{"formula": "amorphous Te₅₈Ag₂₁Si₂₁", "xc": "ML-r2SCAN+rVV10", "remark": "a learned potential made the glass", "average distance between bonded atoms [Å]": 2.723}
{"formula": "amorphous Mg₀.₇₁Al₀.₁₆Zr₀.₁₃O₀.₆N₀.₄", "xc": "ML-r2SCAN+rVV10", "remark": "a learned potential made the glass", "average distance between bonded atoms [Å]": 2.061}
{"formula": "amorphous Si₀.₈₇B₀.₁₃O₀.₄N₁.₀₂", "xc": "ML-r2SCAN+rVV10", "remark": "a learned potential made the glass", "average distance between bonded atoms [Å]": 1.685}
{"formula": "amorphous Fe₄₇Nb₂₂B₁₇P₁₄", "xc": "ML-r2SCAN meta-GGA", "remark": "a learned potential made the glass", "average distance between bonded atoms [Å]": 2.561}
{"formula": "amorphous In72Ta19Zn9 oxide", "xc": "ML-r2SCAN+rVV10", "remark": "a learned potential made the glass", "average distance between bonded atoms [Å]": 2.114}
{"formula": "amorphous Ge₄₇Te₃₀Si₂₃", "xc": "ML-r2SCAN+rVV10", "remark": "a learned potential made the glass", "average distance between bonded atoms [Å]": 2.520}
{"formula": "amorphous In₂O₃-SiO₂-SnO₂ (molar ratio 38.9:43.1:18.1)", "xc": "ML-r2SCAN+rVV10", "remark": "a learned potential made the glass", "average distance between bonded atoms [Å]": 2.013}
{"formula": "amorphous Se₄₆Si₃₅Ge₁₉", "xc": "ML-r2SCAN+rVV10", "remark": "a learned potential made the glass", "average distance between bonded atoms [Å]": 2.366}
{"formula": "amorphous Si85B15 oxynitride with 55% N", "xc": "ML-r2SCAN+rVV10", "remark": "a learned potential made the glass", "average distance between bonded atoms [Å]": 1.662}
{"formula": "amorphous TiO₂-SiO₂-ZnO (molar ratio 63:31:6)", "xc": "ML-r2SCAN+rVV10", "remark": "a learned potential made the glass", "average distance between bonded atoms [Å]": 1.841}
{"formula": "amorphous Si46Hf33Ta21 oxynitride with 39% N", "xc": "ML-r2SCAN+rVV10", "remark": "a learned potential made the glass", "average distance between bonded atoms [Å]": 1.938}
{"formula": "amorphous Ti42Ir31Si27 oxide", "xc": "ML-r2SCAN+rVV10", "remark": "a learned potential made the glass", "average distance between bonded atoms [Å]": 1.879}
{"formula": "amorphous W30Y9Sb8Te53", "xc": "ML-r2SCAN+rVV10", "remark": "a learned potential made the glass", "average distance between bonded atoms [Å]": 2.767}
{"formula": "amorphous S28Se72", "xc": "ML-r2SCAN+rVV10", "remark": "a learned potential made the glass", "average distance between bonded atoms [Å]": 2.286}
{"formula": "amorphous HfO₂-Ga₂O₃-Nb₂O₅ (molar ratio 79.5:11.4:9)", "xc": "ML-r2SCAN+rVV10", "remark": "a learned potential made the glass", "average distance between bonded atoms [Å]": 2.059}
{"formula": "amorphous Si₀.₇₇K₀.₂₃O₀.₈₃N₀.₅₅", "xc": "ML-r2SCAN+rVV10", "remark": "a learned potential made the glass", "average distance between bonded atoms [Å]": 2.080}